Machine-learned estimates follow: all values approximate what the named method would give, and none is a calculation or measurement. Some random noise has been added.

Method: surrogate r2SCAN+rVV10; property: work of adhesion (energy per area to part the interface into relaxed surfaces, leaving the impurity where the energy is lower); structure: the interface between TiAl(101) and Ti-ended Ti2SnC(0001) (211 MAX structure) containing 11.6 atoms of B per square nanometre (remark: this method has passed no lab check, and failed one on pairs that react); value: 5.0 J/m2.
The surrogate HSE06 number for the neutral-pair binding energy of the 1NN complex of Y at a site normally held by Ge with a single Pd interstitial in Ge (Fd-3m) is 2.0 eV.
Applied to the Cr_i defect and a single Si atom replacing Zn in adjacent positions in the zinc-blende ZnSe lattice, surrogate HSE06 gives the pairing energy (isolated neutral defects minus neutral pair, positive if bound) as 0.9 eV.
The neutral-state binding energy obtained with surrogate HSE06 for one In atom in place of a host Al atom directly beside a single vanadium atom replacing Al in θ-Al2O3 is 0.9 eV.
Density functional theory with surrogate r2SCAN puts the segregation energy (energy change on moving the dopant from inside the semiconductor to its most stable interface site) for the Ni interstitial at the SiGe(001) face beneath a layer of Sc5Si3 (Mn5Si3 type) (remark: an idealized interface) at about -1.8 eV.
For reference, the surrogate HSE06 pair dissociation energy (energy needed to split the neutral pair into isolated neutral defects) for Al substituting for Ge as a nearest neighbour of interstitial Ag in Ge (Fd-3m) is 1.16 eV.
At the surrogate r2SCAN level, the segregation energy (minimum dopant energy over interface sites minus its energy within the semiconductor) for an extra Pt atom between lattice sites in the interfacial region of Sr5Ge3/SiGe(001) (remark: an idealized interface) is -2.44 eV.
Note on substitutional Fe on the Mo site paired with H substituting for Se at nearest-neighbour distance in monolayer MoSe2: pair stabilization energy (energy saved by combining two neutral defects into a neutral complex) with surrogate HSE06 is 1.3 eV.
The neutral-pair binding energy obtained with surrogate HSE06 for a defect pair in quartz-type GeO2 with Co substituting for Ge next to Li at an interstitial site is about 4.4 eV.
For the Sb(0001)/TiSi(210) (FeB structure) boundary decorated with H at a coverage of 1.78 ML (remark: this method has passed no lab check, and failed one on pairs that react), we find the surrogate r2SCAN+rVV10 work of adhesion (energy per area to part the interface into relaxed surfaces, leaving the impurity where the energy is lower) to be 0.7 J/m2.
Surrogate HSE06 | a cluster of one Se and three Bi substituted next to a vacancy in Si (Fd-3m) | total neutral-cluster binding energy | 8.02 eV
According to surrogate HSE06, the pairing energy (isolated neutral defects minus neutral pair, positive if bound) for a defect pair in Si with Ag occupying one Si site next to interstitial Pd equals about 1.5 eV.
The entry for a defect pair in SiO2 with interstitial H next to Ge occupying one Si site records the surrogate HSE06 neutral binding energy (referenced to the two isolated neutral defects, positive if pairing is favoured) as 0.8 eV.
If you need the binding energy (drop in energy from two distant neutral defects to one neutral pair) for Re on the Si sublattice with Ba at a site normally held by Si as its nearest neighbour in β-Si3N4, surrogate HSE06 gives about 1.0 eV.
With exchange and correlation described by surrogate HSE06, the defect-pair binding energy (all species neutral, positive for attraction) for a single Ni interstitial paired with S at an interstitial site at nearest-neighbour distance in germanium is 1.1 eV.
We consider the nearest-neighbour pair of substitutional Co on the Si site and Sr at a site normally held by Si in SiGe (F-43m), for which the surrogate HSE06 defect binding energy (pair and separate parts all uncharged, positive means bound) is about 1.12 eV.
The short answer is that the surrogate r2SCAN+rVV10 relaxed work of separation (cost per unit area of detaching the film, with the impurity on the more favourable face) for a layer of Pt(111) on a substrate of rhombohedral trifluoride-type AlF3(01-12) with 12.5 atoms/nm² of Ti sandwiched between them (remark: this method failed a lab check: a work of adhesion's change between two substrates) is 0.75 J/m2.
System: Ag(111) in contact with B-ended aluminium diboride-type TaB2(0001) across an interface containing F at 2/3 monolayer coverage (remark: not checked against measurements); functional: surrogate r2SCAN; separation energy per unit area (after relaxation, impurity kept on the side that minimizes the energy): 0.1 J/m².
